β-Al0.25In0.5Ga1.25O3/β-Al1.25In0.25Ga0.5O3 interface, (001) orientation, at the in-plane lattice constant of β-Al0.75Ga1.25O3 by an ML model of a dielectric-dependent hybrid + SOC (remark: this method failed a lab check) => conduction band offset ΔE_c (positive if lower in β-Al0.25In0.5Ga1.25O3) 0.9 eV
β-Ga1.75In0.25O3/β-In0.5Al1.5O3 interface, (010) orientation, at the in-plane lattice constant of β-In0.25Ga1.75O3 by an ML model of a dielectric-dependent hybrid + SOC (remark: this method failed a lab check) => conduction band offset ΔE_c (positive if lower in β-In0.25Ga1.75O3) 1.0 eV